Estimates, from a fitted model

# ML-estimated Debye temperature [kelvins]; ML-estimated bulk modulus [GPa]
GaBi₃ 111 42.9
NdNi₃Ta₄O₁₂ 453 200
Al₂Mo₃N 380 235
Rb₂PbBr₆ 117 12.8
LaCuNi₂ 255 96
LuMn₄Cd 302 93
Zr7Sb4 246 105
P6₃/mmc Lu₀.₈Ce₀.₂ZnGa 292 80